At the ML-r²SCAN level, Si (111) with a RuB$_2$ overlayer shows an interfacial energy γ of 1.0 J/m^2.

According to ML-r²SCAN, Cr as a dilute alloying solute in zirconium (Zr) in P6$_3$/mmc, No. 194 has a solution energy relative to the elemental solute of 0.8 eV.

At the ML-r2SCAN+rVV10 level, V$_{14}$Mo$_{14}$O$_{76}$Te in P1, No. 1 shows an average electron effective mass of 3 mₑ.

According to ML-r²SCAN, Sr$_4$Bi$_2$S in I$\bar{4}$2d, No. 122 has an ε$_{elec}$ from r2SCAN of 9.

At the ML-r2SCAN+rVV10 level, NiGe (001) on ScGe (001), lattice match 3 (remark: this method failed a lab check) shows a work per unit area to separate the interface into two free surfaces of 2.2 J/m^2.

At the ML-r2SCAN+rVV10 level, TiSn$_{15}$S$_{32}$ in R$\bar{3}$m, No. 166 shows an estimated electronic band gap of 1.2 eV.

At the ML-r²SCAN level, Ni$_2$CaAl in P6$_3$/mmc, No. 194 shows an estimated electronic band gap of 0.0 eV.

According to ML-r²SCAN, the (11$\bar{1}$) facet of TlBSe$_3$ in Cc, No. 9 (from the bulk band edges) has an ionization potential of 5.2 eV.

At the ML-r²SCAN level, a-Y$_{64}$N$_{36}$ (mass density 2.482 g cm⁻³) (remark: a learned potential made the glass) shows a total dielectric constant (electronic + ionic) of 17.

At the ML-r2SCAN+rVV10 level, bilayer ScS2 (remark: this method failed a lab check) shows an energy per unit area required to separate the layers of 0.34 J/m^2.

At the ML-HSE06 + SOC level, the Cd$_{0.6875}$Hg$_{0.3125}$S–Hg$_{0.4375}$Mg$_{0.5625}$S$_{0.8125}$Se$_{0.1875}$ heterointerface grown on InP(001) (remark: this method failed a lab check) shows a CBM of Hg$_{0.4375}$Mg$_{0.5625}$S$_{0.8125}$Se$_{0.1875}$ relative to Hg$_{0.3125}$Cd$_{0.6875}$S of 0.4 eV.

At the ML-r2SCAN with HSE06's shift level, a-Ge$_{56}$Se$_{35}$As$_9$ (remark: a learned potential made the glass; this method failed a lab check) shows an estimated optical band gap E$_g$ from the Tauc plot of 0.6 eV.